Surrogate-model predictions

At the ML-estimated r2SCAN+rVV10 level, Sc3InN (100) [Pm-3m] covered by Nb2GaC (0001) [P63/mmc] shows a separation work of 3.16 J/m^2.

At the ML-estimated r2SCAN+rVV10 level, Cu3TaS4 (110) [P-43m] covered by Rb2Se3 (010) [Cmc21] shows a separation work of 0.72 J/m^2.

According to ML-estimated r2SCAN+rVV10, NiAl (110) in contact with Ti-terminated Ti2SnC (0001) (211 MAX structure) (remark: this method has passed no lab check, and failed one on pairs that react) has an ideal work of separation (W_sep) of 4.13 J/m^2.

According to ML-estimated r2SCAN+rVV10, NdTe (100) [Fm-3m] covered by Re (10-10) [P63/mmc] has a separation work of 2.47 J/m^2.

According to ML-estimated r2SCAN+rVV10, P6322 Ni3N(10-11) on P4/nmm Ta2Se(001) has a separation work of 1.76 J/m^2.

According to ML-estimated r2SCAN+rVV10, TiSi (210) [Pnma] covered by Ru (10-11) [P63/mmc] has a separation work of 4.94 J/m^2.

At the ML-estimated r2SCAN+rVV10 level, Hf3Ge2 (100) [P4/mbm] covered by Ta2AlC (0001) [P63/mmc] shows a separation work of 4.01 J/m^2.

According to ML-estimated r2SCAN+rVV10, WB (112) [I41/amd] covered by PtSn2 (110) [Fm-3m] has a separation work of 1.98 J/m^2.

According to ML-estimated r2SCAN+rVV10, MoO2 (100) [P42/mnm] covered by PtGe (001) [Pnma] has a separation work of 0.85 J/m^2.

At the ML-estimated r2SCAN+rVV10 level, P63/mmc Tm(10-10) on I4/mcm Mo2B(001) shows a separation work of 3.72 J/m^2.

According to ML-estimated r2SCAN+rVV10, BaZrN2 (001) [P4/nmm] covered by CaS (100) [Fm-3m] has a separation work of 1.12 J/m^2.

According to ML-estimated r2SCAN+rVV10, CrO2 (110) [P42/mnm] covered by TbHg (110) [Pm-3m] has a separation work of 3.59 J/m^2.

According to ML-estimated r2SCAN+rVV10, KNbO3 (100) [Amm2] covered by K2MgH4 (001) [I4/mmm] has a separation work of 0.32 J/m^2.

According to ML-estimated r2SCAN+rVV10, Pmmn Cu3Al(001) on I4/mcm Co2B(101) has a separation work of 3.39 J/m^2.

According to ML-estimated r2SCAN+rVV10, MgAl2C2 (0001) [P-3m1] covered by ZrRu (111) [Pm-3m] (remark: this method failed a lab check: work of separation) has a separation work of 2.76 J/m^2.

According to ML-estimated r2SCAN+rVV10, GeO2 (100) [P42/mnm] covered by SrHCl (001) [P4/nmm] has a separation work of 0.27 J/m^2.

At the ML-estimated r2SCAN+rVV10 level, Sr3BiN (110) [Pm-3m] covered by LuS (100) [Fm-3m] (remark: this method failed a lab check: work of separation) shows a separation work of 0.46 J/m^2.

According to ML-estimated r2SCAN+rVV10, Fm-3m Cu(111) on P4/nmm PrOI(001) (remark: this method failed a lab check: work of separation) has a separation work of 0.36 J/m^2.

At the ML-estimated r2SCAN+rVV10 level, TiGe2 (010) [Fddd] covered by Ti2C (111) [Fd-3m] shows a separation work of 4.12 J/m^2.

According to ML-estimated r2SCAN+rVV10, CuAl (001) [C2/m] covered by YPd3 (111) [Pm-3m] has a separation work of 3.08 J/m^2.

At the ML-estimated r2SCAN+rVV10 level, DyNiSb (100) [F-43m] covered by InBr (010) [Cmcm] shows a separation work of 1.16 J/m^2.

At the ML-estimated r2SCAN+rVV10 level, NiSi2 (110) [Fm-3m] covered by Au (111) [Fm-3m] shows a separation work of 2.27 J/m^2.

According to ML-estimated r2SCAN+rVV10, NbAs (103) [I41md] covered by ScGe2 (021) [Cmcm] has a separation work of 1.83 J/m^2.

At the ML-estimated r2SCAN+rVV10 level, CaAl4O7 (100) [C2/c] covered by KCuO2 (010) [Cmcm] shows a separation work of 0.98 J/m^2.

According to ML-estimated r2SCAN+rVV10, CoSn2 (100) [I4/mcm] covered by TaB2 (10-11) [P6/mmm] has a separation work of 1.45 J/m^2.

According to ML-estimated r2SCAN+rVV10, ZnS (100) [F-43m] covered by SrO2 (001) [I4/mmm] has a separation work of 0.48 J/m^2.

At the ML-estimated r2SCAN+rVV10 level, Ti5Al2C3 (0001) [R-3m] covered by Li (111) [Im-3m] shows a separation work of 1.91 J/m^2.

According to ML-estimated r2SCAN+rVV10, NaCl (100) [Fm-3m] covered by NdS2 (100) [P21/c] has a separation work of 0.71 J/m^2.

At the ML-estimated r2SCAN+rVV10 level, TbN (100) [Fm-3m] covered by YB4 (001) [P4/mbm] (remark: this method failed a lab check: work of separation) shows a separation work of 3.17 J/m^2.

At the ML-estimated r2SCAN+rVV10 level, Ca4P2O (101) [I4/mmm] covered by FeNi (101) [P4/mmm] (remark: this method failed a lab check: work of separation) shows a separation work of 1.72 J/m^2.

At the ML-estimated r2SCAN+rVV10 level, Mg2Si (110) [Fm-3m] covered by CaSO4 (100) [Cmcm] shows a separation work of 0.73 J/m^2.

At the ML-estimated r2SCAN+rVV10 level, C2/c Ta6S(001) on P-3m1 CaZn2P2(0001) (remark: this method failed a lab check: work of separation) shows a separation work of 3 J/m^2.